Formula	Symmetry	System	Functional	Remark	Result
Cr1 O16 Sn7	R-3	-	ML-r²SCAN+U	-	hole mass 5.6 m_e
Mg1 S3 Zr1	P2_1/m	at a temperature of 300 K	ML-r²SCAN+rVV10	-	isotopically pure lattice thermal conductivity 4.0 W/(m K)
Na3P	P63/mmc	(0001) surface	ML-DFT (r2SCAN)	-	ionization potential 2.69 eV
crystalline Ir3Sc/amorphous hafnium silicate interface, interfacial oxygen 4.5 nm⁻²	-	-	ML-DFT (r2SCAN)	a learned potential made the glass; this method failed a lab check	effective work function 4.99 eV